Surrogate-model predictions

| Compound | Theory | Remark | Work of separation [J/m²] |
|---|---|---|---|
| I4/mcm CuAl2(101) on Fm-3m KH(100) | ML-predicted r2SCAN+rVV10 | this method failed a lab check: work of separation | 0.69 |
| AgMg(110) on WO3(001) (monoclinic tungsten trioxide structure) | ML-predicted r2SCAN+rVV10 | this method failed a lab check: a work of adhesion's change between two substrates | 1.43 |
| hexagonal BaNiO3(11-20) on top of cubic K2SnCl6(110) | ML-predicted r2SCAN+rVV10 | - | 0.72 |
| tetragonal Bi2OS2(001) on top of cubic RuS2(100) | ML-predicted r2SCAN+rVV10 | - | 1.25 |
| P63mc ZnO(10-10) on Pmc21 InGaN2(010) [wurtzite (10-10)] | ML-predicted r2SCAN+rVV10 | - | 2.86 |
| cubic LuNiSb(100) on top of cubic CaS(100) | ML-predicted r2SCAN+rVV10 | - | 0.85 |
| Pm-3m LuPd(111) on Pbcm TlF(001) | ML-predicted r2SCAN+rVV10 | this method failed a lab check: work of separation | 1.73 |
| antifluorite Ir2P(110) on top of tetragonal FePt(101) | ML-predicted r2SCAN+rVV10 | - | 3.36 |
| body-centered cubic Nb(110) on top of MgCu2-type YPt2(110) | ML-predicted r2SCAN+rVV10 | - | 3.98 |
| rhombohedral perovskite CsGeI3(11-20) on top of B1 MgO(100) | ML-predicted r2SCAN+rVV10 | - | 0.2 |
| hexagonal Ti(10-10) on top of orthorhombic BaCl2(100) | ML-predicted r2SCAN+rVV10 | this method failed a lab check: work of separation | 1.08 |
| anti-ThCr2Si2-type Gd2BiO2(101) on top of hexagonal Tm(10-10) | ML-predicted r2SCAN+rVV10 | - | 2.5 |
| P42/mnm IrO2(100) on Ia-3 Dy2O3(110) | ML-predicted r2SCAN+rVV10 | this method failed a lab check: work of separation | 2.06 |
| α-B6O(01-12) on top of monoclinic TiS3(001) | ML-predicted r2SCAN+rVV10 | - | 2.17 |
| P4/mmm TaRu(101) on Fm-3m Ag(100) | ML-predicted r2SCAN+rVV10 | - | 2.85 |
| R-3m B6O(01-12) on Fm-3m RbI(100) | ML-predicted r2SCAN+rVV10 | - | 0.56 |
| C2/m Y2Si2O7(110) on P-3m1 Pr2O2S(0001) | ML-predicted r2SCAN+rVV10 | - | 1.44 |
| Fm-3m NiSi2(111) on C2/c BiVO4(110) | ML-predicted r2SCAN+rVV10 | this method failed a lab check: work of separation | 1.41 |
| cubic CoAl(100) on top of orthorhombic Ir2Si(001) | ML-predicted r2SCAN+rVV10 | - | 4.72 |
| cubic CoSi(110) on top of orthorhombic Fe3Al2Si4(010) | ML-predicted r2SCAN+rVV10 | - | 3.01 |
| orthorhombic FeP2(001) on top of foordite SnNb2O6(100) | ML-predicted r2SCAN+rVV10 | - | 1.18 |
| trigonal CaSb2O6(11-20) on top of hexagonal AlN(10-10) | ML-predicted r2SCAN+rVV10 | - | 2.89 |
| Ca(111)/orthorhombic perovskite-structured NaTaO3(120) interface | ML-predicted r2SCAN+rVV10 | this method failed a lab check: a work of adhesion's change between two substrates | 1.36 |
| rhombohedral Ti8C5(0001) on top of rhombohedral Ca2Pt3O8(0001) | ML-predicted r2SCAN+rVV10 | this method failed a lab check: work of separation | 6.33 |
| P42/mmc PtS(100) on P-3m1 Pd3P2S8(0001) | ML-predicted r2SCAN+rVV10 | - | 0.56 |
| NaCl-type ThP(100) on top of hexagonal BN(0001) | ML-predicted r2SCAN+rVV10 | this method failed a lab check: work of separation | 0.33 |
| α-GaF3(0001) on top of hexagonal Na3P(0001) | ML-predicted r2SCAN+rVV10 | - | 2.5 |
| CoAl(110)/MnP-structured NiGe(011) interface | ML-predicted r2SCAN+rVV10 | this method has passed no lab check, and failed one on pairs that react | 2.65 |
| I4/mcm Mo5Si3(110) on R-3m PtCoO2(0001) | ML-predicted r2SCAN+rVV10 | - | 6.34 |
| Im-3m Mo(100) on R-3m Ba3Nb2O8(01-12) | ML-predicted r2SCAN+rVV10 | this method failed a lab check: work of separation | 1.05 |
| pyroxene-type BiGaO3(100) on top of cubic BeS(110) | ML-predicted r2SCAN+rVV10 | - | 1.13 |
| Cu3Au-type HfIr3(100) on top of FeB-type TiB(001) | ML-predicted r2SCAN+rVV10 | - | 5.79 |